Machine-learning estimates, not calculations

| formula | method | remark | result |
|---|---|---|---|
| ScNi₂ (100)/CoSi (100) | ML-estimated r2SCAN+rVV10 | - | work of interfacial separation 3.55 J/m2 |
| CuAu₃ (100)/bcc W (110) | ML-estimated r2SCAN+rVV10 | - | work of interfacial separation 4.07 J/m2 |
| CoSi (110)/Ba₂Nb₅O₉ (001) | ML-estimated r2SCAN+rVV10 | - | work of interfacial separation 1.55 J/m2 |
| C2/c BiO2(001) on P-3m1 Pr2O3(0001) | ML-estimated r2SCAN+rVV10 | - | work of interfacial separation 2.35 J/m2 |
| LuN (100)/InI (010) | ML-estimated r2SCAN+rVV10 | - | work of interfacial separation 0.6 J/m2 |
| bcc W (100)/CdSiAs₂ (110) | ML-estimated r2SCAN+rVV10 | this method failed a lab check: work of separation | work of interfacial separation 3.35 J/m2 |
| Fm-3m K2S(110) on Fm-3m Li2Se(110) | ML-estimated r2SCAN+rVV10 | - | work of interfacial separation 0.56 J/m2 |
| Mo₃Si (111)/CuAu (001) | ML-estimated r2SCAN+rVV10 | - | work of interfacial separation 3.94 J/m2 |
| NiAs (101̄1)/TiSi₂ (021) (Cmcm) | ML-estimated r2SCAN+rVV10 | - | work of interfacial separation 2.49 J/m2 |
| P-3m1 Pd3P2S8(0001) on P42/mnm CoF2(100) | ML-estimated r2SCAN+rVV10 | - | work of interfacial separation 0.15 J/m2 |
| Ni₃P (101)/OsAl₂ (101) | ML-estimated r2SCAN+rVV10 | this method failed a lab check: work of separation | work of interfacial separation 4.06 J/m2 |
| NaCl (001) with a Pt (001) overlayer | ML-estimated r2SCAN+rVV10 | this method failed a lab check: a work of adhesion's change between two substrates | work of separation (WoS) 0.59 J/m2 |